Surrogate-model predictions

Q: What does surrogate HSE06 give for the first-neighbour pair formed by the N interstitial and the Li_i defect in monoclinic HfO2?
A: The binding energy (positive if they attract) (Li_i(+1) + N_i(+1) → Li_i–N_i(+2)) is 0.04 eV.

Q: What does estimated HSE06 give for Br on C's site next to interstitial vanadium (V, which isn't a vacancy) in 4H-SiC [P63mc]?
A: The pairing energy (Br_C⁻ + vanadium_i⁰ → (Br_C-vanadium_i)⁻, > 0 is attractive) is 1.43 eV.